Estimated by a model fitted to DFT

Compound, Functional, Remark, Work of separation W_sep [J/m²]
MoC (10-10) deposited on Bi2Te2Se (0001), ML-r2SCAN+rVV10, this method failed a lab check: work of separation, 0.49
Y5Si3 (10-10) deposited on YN (100), ML-r2SCAN+rVV10, this method failed a lab check: work of separation, 1.56